Approximate values: calculated results with some random noise added.

Next is carbon substituted for germanium or silicon at the interface of Ge grown on Si(001) (sheet concentration of 1.69×10¹⁴ atoms/cm²), where approximate r²SCAN puts the partition energy (inside Ge less inside Si) at about 0.3 eV.
[approximate HSE] The partition energy (inside In0.5Ga0.5P less inside GaAs) for C in place of As or P at the interface of In0.5Ga0.5P on GaAs(001) (1.56×10¹⁴ per cm²) is 0.23 eV.
Modelling Cu as an interstitial at the interface of Si0.5Ge0.5 on Si(001) (1.69×10¹⁴ per cm²) (remark: another sort of site lies lower; the alloy is an ordered stand-in) with approximate HSE, one finds that the partition energy (inside Si0.5Ge0.5 less inside Si) is 0.23 eV.
If approximate HSE is used for zinc substituted for germanium or silicon at the interface of Ge grown on Si(111) (sheet concentration of 1.95×10¹⁴ atoms/cm²), the resulting partition energy (inside Ge less inside Si) is about -1.08 eV.
Within the approximate r²SCAN approximation, the partition energy (inside Ge less inside Si) for sulfur substituted for germanium or silicon at the interface of Ge grown on Si(001) (sheet concentration of 1.69×10¹⁴ atoms/cm²) takes the value 0.2 eV.
The approximate r²SCAN data give the partition energy (inside Si less inside Si0.75Ge0.25) for Li as an interstitial at the interface of Si on Si0.75Ge0.25(001) (1.66×10¹⁴ per cm²) (remark: the alloy is an ordered stand-in) as about 0.06 eV.
